Machine-learning estimates:

Calculations on AlGaN2 (10-10) contacted by VCoSi with ML-r2SCAN with HSE06 band edges (remark: this method failed a lab check) yield an electron barrier of 1.68 eV.